Machine-learning estimates, not calculations

Compound & Symmetry & System & Functional & Remark & Result \\
\hline
wurtzite GaN & P63mc & La on Ga's site next to P on N's site & ML-HSE & - & E$_{bind}$ for La$_{Ga}$[0] + P$_{N}$[0] -> (La$_{Ga}$-P$_{N}$)[0] (energy released on pairing) -0.38 eV \\
wurtzite zinc oxide & - & migration of the Mo interstitial, doubly positive & ML-estimated HSE & - & migration barrier 1.3 eV \\
4H-silicon carbide & - & N–B complex (N$_{i}$–B$_{C}$) & surrogate HSE & - & E$_{bind}$ for B$_{C}$[+1] + N$_{i}$[+2] -> (B$_{C}$-N$_{i}$)[+3] (energy released on pairing) 3.52 eV \\
alpha-quartz silica & - & Zn–Hf complex (Zn$_{Si}$–Hf$_{Si}$) & estimated HSE & shallow levels aren't counted & trap level E$_{t}$ − E$_{v}$ (0/-1) 2.35 eV \\
HfO2 & Pca21 & Si on O's site next to a vacancy of O & surrogate HSE & shallow levels aren't counted & trap level E$_{t}$ − E$_{v}$ (+8/+6) 1.57 eV \\
bixbyite indium oxide & - & Lu–Hf complex (Lu$_{In}$–Hf$_{In}$) & surrogate HSE & - & E$_{bind}$ for Hf$_{In}$[+1] + Lu$_{In}$[0] -> (Hf$_{In}$-Lu$_{In}$)[+1] (energy released on pairing) 0.06 eV \\
tetragonal zirconia & - & migration of the Fe interstitial, net charge +4 & ML-estimated r²SCAN & - & migration barrier 2.26 eV \\
zincblende cadmium telluride & No. 216 & Cd–I complex (Cd$_{i}$–I$_{Te}$) & estimated HSE & - & E$_{bind}$ for I$_{Te}$[+1] + Cd$_{i}$[0] -> (I$_{Te}$-Cd$_{i}$)[+1] (energy released on pairing) 0.26 eV \\
rhombohedral LaAlO3 & R-3c & Mg on Al's site next to Ta on Al's site & ML-estimated HSE & shallow levels aren't counted & trap level E$_{t}$ − E$_{v}$ (+1/0) 4.56 eV \\
zincblende Si$_{0.5}$Ge$_{0.5}$ & - & O–B complex (O$_{Si}$–B$_{Si}$), long-range-ordered alloy & ML-HSE & - & E$_{bind}$ for neutral pair from neutral constituents (energy released on pairing) 0.84 eV \\
zircon-type ZrSiO$_{4}$ & - & Y–Be complex (Y$_{Zr}$–Be$_{Si}$) & ML-HSE & shallow levels aren't counted & trap level E$_{t}$ − E$_{v}$ (-2/-3) 2.14 eV \\
diamond-cubic Ge & Fd-3m & Sn on Ge's site next to Zn on Ge's site & ML-HSE & shallow levels aren't counted & trap level E$_{t}$ − E$_{v}$ (-1/-2) 0.18 eV \\
wurtzite aluminum nitride & - & Mg–Ba complex (Mg$_{Al}$–Ba$_{Al}$) & ML-estimated HSE & shallow levels aren't counted & trap level E$_{t}$ − E$_{v}$ (0/-1) 1.47 eV \\
alpha-Al2O3 & R-3c & C on Al's site next to S on O's site & estimated HSE & - & E$_{bind}$ for C$_{Al}$[-3] + S$_{O}$[0] -> (C$_{Al}$-S$_{O}$)[-3] (energy released on pairing) 1.79 eV \\
β-gallium oxide & - & vacancy-assisted diffusion of substitutional Ni on Ga sites, doubly negative & surrogate r²SCAN & - & migration barrier 2.35 eV \\
monoclinic ordered Hf$_{0.5}$Zr$_{0.5}$O$_{2}$ & No. 7 & W–C complex (W$_{Zr}$–C$_{O}$), long-range-ordered alloy & ML-predicted HSE & - & E$_{bind}$ for C$_{O}$[-2] + W$_{Zr}$[+2] -> (C$_{O}$-W$_{Zr}$)[0] (energy released on pairing) 2.99 eV \\